# Approximate values from a learned model

Compound & Symmetry & Case & Functional & Remark & Result \\
\hline
trinickel phosphide (110) [I-4]/cuprous chromite (11-20) [R-3m] interface, fit 3 & - & - & ML-r2SCAN+rVV10 with HSE06 band edges & this method failed a lab check & n-type Schottky barrier 1.94 eV \\
Cs$_2$In$_2$Bi$_2$O & C2/m & - & ML-r2SCAN+rVV10 & without LO-TO splitting & ω$_{max}$(Γ) 502 cm⁻¹ \\
Tl$_3$CdBr$_2$Cl$_3$ & C2/m & oxygen incorporated on the chlorine sublattice & an ML model of the study of a defect (r2SCAN+rVV10, against HSE06's band edges, with one trapped carrier's self-interaction removed) & further charges may be stable & ΔH$_f$ of the defect at E$_F$ = E$_{VBM}$ + E$_g$/2 in its most favorable growth limit 0.78 eV \\
cubic GdNiSb & - & antimony interstitial & ML-hybrid DFT (HSE06) & further charges may be stable & ε(0/+1) − E$_v$ 0.26 eV \\
platinum(110)–single-layer indium monoselenide interface & - & - & ML-r2SCAN+rVV10 & - & unrelaxed work of adhesion 1.31 J/m^2 \\
V$_2$WO$_8$ & Pmmn & - & ML-r2SCAN+rVV10 & without LO-TO splitting & ω$_{max}$(Γ) 1053 cm⁻¹ \\
Pm$_3$Pd$_{20}$Sb$_6$ & Fm-3m & - & ML-DFT (r2SCAN) & - & formation energy -0.65 eV atom⁻¹ \\
Fe$_3$PtTi$_4$ & Cmmm & (151) slab & ML-DFT (r2SCAN) & - & WF 4.18 eV \\